compound, space group, case, functional, remark, result
Fr2Te, Pnma, (112) surface, ML-r2SCAN, -, VBM depth below vacuum 3.0 eV
hexagonal CdSe(101̄0) covered by cubic Rh(111), -, -, ML-r²SCAN+rVV10, this method failed a lab check, ideal work of separation (W_sep) 1.7 J m⁻²
Y3Hf5N9, Cm, "neutral N vacancy, N-rich", ML-r2SCAN, -, defect formation energy 4.1 eV
Zr₈Sb₈As₇P, P4mm, -, ML-r²SCAN+rVV10, -, bulk elastic modulus 108 GPa
La₃LiGeSe₇, P4/mcc, "lanthanum on the lithium site (La_Li), in the growth that favours it most", ML-r²SCAN+rVV10 with HSE06 band edges, further charges may be stable, energy of defect formation with the Fermi level at the gap centre 1.6 eV
Zr₂Pd–GaAs(100) interface, -, -, ML-r²SCAN with HSE06 band edges, this method failed a lab check, Schottky barrier height for electrons 0.5 eV
WTiNi₄In₂, P4/mmm, -, ML-r2SCAN, -, shear modulus of elasticity 56 GPa
Te₀.₇₄Ge₀.₁₄Ga₀.₁₂ glass, -, -, ML-r²SCAN+D3, a learned potential made the glass, ΔEf 0.0 eV per atom
Se₀.₆₇Hf₀.₂₅P₀.₀₈ glass, -, -, ML-r²SCAN+rVV10, a learned potential made the glass, mass per unit volume 6.6 g/cm^3
Zr4FeSi3Mo2, I4mm, -, ML-r2SCAN, -, shear modulus of elasticity 80 GPa
Zn(0001) on CaTiO3(100) (orthorhombic perovskite structure), -, -, ML-r²SCAN+rVV10, this method failed a lab check, separation work 0.6 J m⁻²
amorphous Ti34Nb33Al19Mo14 oxide, -, -, ML-r2SCAN, a learned potential made the glass, εs 20
monolayer PdSe2 on NiSi2(110), -, -, ML-r²SCAN+rVV10, -, unrelaxed interfacial cleavage energy 1.5 J m⁻²
Ba₂ZnSb₂(010) surface, P2₁/c, from the bulk band edges, ML-r²SCAN+rVV10, -, VBM depth below vacuum 3.0 eV
NbV₂P₃S₁₅, Cmmm, -, ML-r²SCAN+U, -, bulk elastic modulus 16 GPa
Ti₂GaPtAl₂, P6̄m2, -, ML-r2SCAN, -, formation energy per atom -0.7 eV per atom
V₂AlC–AlN(101̄0) interface, -, -, ML-r²SCAN with HSE06 band edges, this method failed a lab check, Schottky barrier height for electrons 2.6 eV
Au, Fm-3m, dilute Sb solute, ML-r2SCAN, -, solution energy E_sol (elemental solute reference) 0.6 eV
cubic NbIr₃(110) deposited on cubic GeTe(111), -, -, ML-r²SCAN+rVV10 with HSE06 band edges, this method failed a lab check, Schottky barrier height for electrons 0.3 eV
KHF₂, I4/mcm, interstitial copper (Cuᵢ), ML-DD-RSH-CAM, further charges may be stable, acceptor ionization energy (−/0) 9.3 eV
Al₉Pd₈Rh₄Au₃, P3̄m1, -, ML-r2SCAN, -, formation energy per atom -0.8 eV per atom
BaNpSbO₆, P312, -, ML-HSE06, without LO-TO splitting, ω_max(Γ) 672 1/cm
Rb2LiScCl6, R-3m, -, ML-r²SCAN and r²SCAN+rVV10, -, optical dielectric constant 2.9
RhSbSe, P213, (100) surface, ML-r²SCAN+rVV10, -, VBM depth below vacuum 5.0 eV